# Surrogate-model predictions for real and hypothetical materials

crystal & symmetry & method & Θ$_D$ [K] \\
\hline
Zn2HfPd4Si3 & P-4m2 & ML-r2SCAN & 283 \\
Pt2AuZn & P4/mmm & ML-r2SCAN & 226 \\
Cs$_3$Sn$_2$Au$_2$ClF & Pmma, No. 51 & ML-r²SCAN+rVV10 & 134 \\
La$_2$HfMg$_2$O$_7$ (lanthanum hafnium magnesium oxide) & Cc, No. 9 & ML-r2SCAN & 476 \\
Mg$_3$Nb$_3$Zn$_2$B (magnesium niobium zinc boride) & P$\bar{6}$2m, No. 189 & ML-r2SCAN & 440 \\
AlRuF$_6$ (aluminum ruthenium fluoride) & R$\bar{3}$, No. 148 & ML-r2SCAN & 469 \\
Fe$_4$Cu$_3$Se$_8$S$_4$ & Imm2, No. 44 & ML-r2SCAN & 294 \\
FeCoIr$_2$Ga$_2$ intermetallic & P4/mmm, No. 123 & ML-r2SCAN & 360 \\
YPd$_2$Al$_5$ intermetallic & Immm, No. 71 & ML-r2SCAN & 400 \\
CuPdSi (copper palladium silicide) & P$\bar{6}$2m, No. 189 & ML-r2SCAN & 326 \\
Ba$_6$PdAs (barium palladium arsenide) & P$\bar{3}$1c, No. 163 & ML-r2SCAN & 114 \\
KPb intermetallic & I4$_1$/acd, No. 142 & ML-r2SCAN & 127 \\
Cu2CoScO5 & Pna21 & ML-r²SCAN+U+rVV10 & 521 \\
La$_5$NiTe$_6$PdRh$_4$ & I$\bar{4}$, No. 82 & ML-r2SCAN & 223 \\
BiSe$_3$O$_6$ & R$\bar{3}$m, No. 166 & ML-r²SCAN+rVV10 & 216 \\
Li3Fe2F7 & C2/c & ML-r²SCAN+U & 421 \\
Hf2Ag & Pnma & ML-r2SCAN & 239 \\
Mg$_2$Sr$_8$Ti intermetallic & Immm, No. 71 & ML-r2SCAN & 165 \\
Ti2VGeIr2Al2 & P-4m2 & ML-r2SCAN & 450 \\
La$_2$Ir$_4$GeSe$_3$ & P$\bar{4}$m2, No. 115 & ML-r2SCAN & 275 \\
Cr$_6$Si$_2$O & P$\bar{6}$2m, No. 189 & ML-r2SCAN & 544 \\
SbTe2As & P63/mmc & ML-r2SCAN & 176 \\
Cl$_2$CrB$_2$ & P4/mbm, No. 127 & ML-r2SCAN & 342 \\
MgZr4InN2 & P-6m2 & ML-r2SCAN & 438 \\
SrNi$_2$AsP & I4mm, No. 107 & ML-r2SCAN & 327 \\
Sc2ZrPt2 & Cmcm & ML-r2SCAN & 260 \\
La$_2$Zn$_7$ intermetallic & R$\bar{3}$m, No. 166 & ML-r2SCAN & 267 \\
Sm$_2$UO$_5$ (samarium uranium oxide) & Pnma, No. 62 & ML-r2SCAN & 375 \\
MgPtZr(PO$_4$)$_3$ & R3c, No. 161 & ML-r²SCAN+U & 464 \\
La$_6$Nb$_5$V$_8$NiSb & P6$_3$/mmc, No. 194 & ML-r2SCAN & 239 \\
CaPd$_6$Mg intermetallic & P4/mmm, No. 123 & ML-r2SCAN & 260 \\
ZrYSi (zirconium yttrium silicide) & I4/mmm, No. 139 & ML-r2SCAN & 354 \\